Approximate values: calculated results with some random noise added.

The approximate DFT (r2SCAN) ΔE$_{m}$ for migration in the (0 0 1) plane for Co$_\text{i}$ migration in hexagonal lanthanum oxide (net charge 0, unpaired electrons: 1) is 0.80 eV.
Turning to Ge migration by the interstitial mechanism in WSe2 (P63/mmc, bulk 2H, charge 0, unpaired electrons: 2) (remark: r2SCAN's barrier changed by -0.14 eV from the smaller supercell to the larger, so it may not be converged in the cell's size; If the spin changes on the way, to 0 unpaired electrons, the barrier in r2SCAN could be as low as 0.63 eV; If the spin changes on the way, to 0 unpaired electrons, the barrier in HSE06 could be as low as 0.56 eV), the approximate DFT (r2SCAN) ΔE$_{m}$ for migration in the (0 0 1) plane amounts to 1.06 eV.
The approximate DFT (r2SCAN) value of the migration barrier along [0 0 1] for W$_\text{i}$ migration in zircon-type hafnium silicate (doubly positive, unpaired electrons: 2) is about 1.06 eV.
If approximate DFT (r2SCAN) is used for Sb$_\text{i}$ migration in bixbyite indium oxide (triply positive) (remark: In r2SCAN a form with the displaced host atom further from the guest, or the host further rearranged, lies up to 0.4 eV below the lowest compact form), the resulting 3D migration barrier is 1.5 eV.
Result for Pt migration by the interstitial mechanism in LiTaO3 (R3c, rhombohedral, charge 0), approximate DFT (r2SCAN) level, migration barrier along [2 1 1]: about 1.0 eV.
[approximate DFT (r2SCAN)] The 3D migration barrier for Cl migration by the interstitial mechanism in ZnS (F-43m, zinc-blende, charge -1) is about 0.59 eV.
When Mn migration by the interstitial mechanism in LiTaO3 (R3c, rhombohedral, charge +2, unpaired electrons: 5) is treated with approximate hybrid DFT (HSE06), the 3D migration barrier is about 2.6 eV.
The value we adopt for the approximate DFT (r2SCAN) 3D migration barrier of diffusion of nickel-site palladium via nickel vacancies in orthorhombic nickel monosilicide is 2.30 eV.
Modelling Pt migration by the interstitial mechanism in HfZrO4 (Pc, ordered ferroelectric, charge 0) with approximate DFT (r2SCAN), one finds that the migration barrier along [1 0 0] is 0.6 eV.
The approximate hybrid DFT (HSE06) functional places the 3D migration barrier for Y migration by the vacancy mechanism in In2O3 (Ia-3, bixbyite, on In's site, paired with a vacancy of In, charge -3) at 2.59 eV.
The approximate DFT (r2SCAN) functional places the migration barrier along [0 1 0] for K$_\text{i}$ migration in monoclinic hafnium oxide (singly positive) at 1.59 eV.
If you need the 3D migration barrier for As migration by the interstitial mechanism in Sc2O3 (Ia-3, bixbyite, charge +5) (remark: r2SCAN's barrier changed by -0.57 eV from the smaller supercell to the larger, so it may not be converged in the cell's size), approximate hybrid DFT (HSE06) gives about 1.2 eV.
For the ΔE$_{m}$ for migration in the (0 1 0) plane for La migration by the vacancy mechanism in HfO2 (Pca21, polar orthorhombic, on Hf's site, paired with a vacancy of Hf, charge -5) (remark: The r2SCAN search in 96 sites also met a path whose top is at only about 2.7 eV), the approximate hybrid DFT (HSE06) value is about 3.2 eV.
The entry for O migration by the interstitial mechanism in BN (P63/mmc, hexagonal, charge 0) records the approximate DFT (r2SCAN) ΔE$_{m}$ for migration in the (0 0 1) plane as about 0.57 eV.
Note on Ar migration by the interstitial mechanism in ZnTe (F-43m, zinc-blende, charge 0): 3D migration barrier with approximate DFT (r2SCAN) is 0.82 eV.
Q: What is the approximate hybrid DFT (HSE06) ΔE$_{m}$ for migration in the (0 0 1) plane for Pd$_\text{i}$ migration in bulk 2H-molybdenum disulfide (net charge 0)? A: 0.7 eV.
